{"compound": "Na(110) on TiO2(001) (anatase structure)", "method": "ML-r2SCAN+rVV10", "remark": "this method failed a lab check", "work of separation W_sep [J m⁻²]": 1.29}
{"compound": "Au (111)/Li3PO4 (110) interface", "method": "ML-r2SCAN+rVV10", "remark": "this method failed a lab check", "work of separation W_sep [J m⁻²]": 0.48}
{"compound": "Co (0001)/B-terminated ReB2 (0001) interface", "method": "ML-r2SCAN+rVV10", "remark": "this method failed a lab check", "work of separation W_sep [J m⁻²]": 3.65}
{"compound": "La (111)/CaSnO3 (001) interface", "method": "ML-r2SCAN+rVV10", "remark": "this method failed a lab check", "work of separation W_sep [J m⁻²]": 3.43}
{"compound": "Pb (111)/CaTiO3 (001) interface", "method": "ML-r2SCAN+rVV10", "remark": "this method failed a lab check", "work of separation W_sep [J m⁻²]": 0.48}
{"compound": "Sb (0001)/polar orthorhombic hafnia-structured ZrO2 (210) interface", "method": "ML-r2SCAN+rVV10", "remark": "this method failed a lab check", "work of separation W_sep [J m⁻²]": 0.47}
{"compound": "Pb(001) on Sr-ended SrHfO3(101) (orthorhombic perovskite structure)", "method": "ML-r2SCAN+rVV10", "remark": "this method failed a lab check", "work of separation W_sep [J m⁻²]": 0.53}
{"compound": "Ir (001)/W-terminated W2B (001) interface", "method": "ML-r2SCAN+rVV10", "remark": "this method failed a lab check", "work of separation W_sep [J m⁻²]": 6.59}